Estimates, from a fitted model

ML-estimated elastic stiffness c_13 [GPa]:
Mg0.97Mn0.03O2H2 = 8.6
Mn3.77Sn0.23 = 45.3
Ga2SeO6 = 107
magnesium metastannate = 89
F2 = 2.73
Ni0.05Be0.95 = 35.3
iron sesquisulfide = 39.3
Zn2Ga = 53
Sn0.75In0.25 = 36.9
TbAl2VAs2O12 = 82
germanium(II) oxide = 10.7
MnH4 (I41/a) = 23.6
Eu0.01Mg0.01Mn0.882Fe0.098CO3 = 73
Ti3In = 61
TiCr0.01Fe0.99O3 = 122
rhombohedral Zr6Na7F31 (R-3, rhombohedral) = 27.9
SrP2H2O7 = 29.7
Si6SbAs9 = 22.8
KNaSeO4 = 20.5